# Machine-learning estimates for materials that may not exist

## non-crystalline GeO$_{0.444}$N$_{1.037}$
ML-r2SCAN+rVV10 results
remark: a learned potential made the glass
per-atom formation energy: -0.65 eV per atom

## non-crystalline 80SnO$_2$–10.5MgO–5.3Ga$_2$O$_3$–4.2WO$_3$ (mol%)
ML-r2SCAN+rVV10 results
remark: a learned potential made the glass
volumetric mass density: 6.29 g cm⁻³

## monoclinic Zn$_9$Be$_2$MgTe$_{12}$ in C2, monoclinic, $\mathrm{V_{Te}}^{0}$, Te-rich conditions
ML-r2SCAN+D4 results
formation energy: 3.37 eV

## triclinic Hf₂SeSO₂ in P1
ML-r2SCANh results
heat of formation: -2.80 eV per atom